| formula | space group | case | functional | isotopically pure κ$_{ph}$ [W/(m K)] |
|---|---|---|---|---|
| SnRu$_3$Se$_4$O$_4$ | Cm, #8 | at 300 K | ML-DFT-r2SCAN | 16.7 |
| LuNbO$_3$ | Ima2, #46 | at 300 K | ML-DFT-r2SCAN | 14.2 |
| Sr2Nb2SiO9 | P-1 | at 300 K | ML-DFT-r2SCAN | 2.27 |
| V4O5 | I4/m | at 300 K | ML-r2SCAN+U | 26.5 |